Note: every value here is a machine-learned estimate of the named method's result; none was calculated or measured. Some random noise has been added.

We report the ML-estimated r2SCAN segregation energy (energy change on moving the dopant from inside the semiconductor to its most stable interface site) for the Hf_i defect at the interface that Ge(100) forms with a-Lu2O3 (remark: an idealized interface; a learned potential made the glass) as about -6.0 eV.
For the vacancy-dopant cluster binding energy (amount by which the neutral cluster lies below all its isolated neutral parts) for a single C2As2V defect in α-Ge, the ML-estimated HSE06 value is about 3.3 eV.
System: a complex of Bi replacing S and the Pt interstitial in molybdenite (molybdenum disulfide) (P63/mmc, No. 194); functional: ML-estimated HSE06; binding energy (positive if they attract) (between neutral defects): 0.7 eV.
[ML-estimated r2SCAN+rVV10] The relaxed work of adhesion for the interface between Ga(010) and CrB-structured TaB(111) containing 5.5 atoms/nm² of C (remark: this method has passed no lab check, and failed one on pairs that react) is 1.9 J m-2.
Modelling an extra O atom between lattice sites where a-Lu0.8Nb0.2O1.7 meets Ge(100) (remark: an idealized interface; a learned potential made the glass) with ML-estimated r2SCAN, one finds that the interface segregation energy (referenced to the dopant inside the semiconductor, negative if the best interface site attracts it) is about -0.9 eV.
With the ML-estimated HSE06 functional, the association energy (neutral pair from neutral constituents, positive = bound) for the Bi–Cr complex (Bi_Ge–Cr_i) in zinc-blende Si0.5Ge0.5 (chemically ordered alloy) works out to 0.1 eV.
ML-estimated HSE06 incremental interstitial binding energy for the Sb4V complex in diamond-cubic Ge (Fd$\bar{3}$m) with a single Li interstitial attached (remark: all defects neutral): 1.1 eV.
With ML-estimated r2SCAN, the relaxed adhesion energy (work per area to split the interface, minimized over which surface keeps the impurity) for anti-CdI2-structured Ta2C(01-11) coated with Nb(110), with 1.3e15 atoms/cm² of Mn at the boundary (remark: not checked against measurements) is about 4.77 J m-2.
The ML-estimated HSE06 data give the binding energy (positive if they attract) (between neutral defects) for the complex formed by a scandium-on-magnesium substitution and a scandium-on-magnesium substitution in magnesium monoxide (MgO) as 0.62 eV.
Within the ML-estimated r2SCAN approximation, the work of separation after relaxation for Ir(111) on B-type pentoxide-structured Nb2O5(110) with 8.2 atoms/nm² of Si between them (remark: not checked against measurements) takes the value 1.52 J m-2.
According to ML-estimated HSE06, the binding energy (positive if they attract) (between neutral defects) for the sodium-sodium pair (Na_{Ge}–Na_{Ge}) in α-Ge equals 2.4 eV.
